At the ML-r2SCAN+rVV10 level, LiCl(100) (Fm-3m) grown on AlInAs2(100) (P-4m2) [zincblende (110)], fit 2 shows a smallest cross-interface atomic separation of 2.43 Å.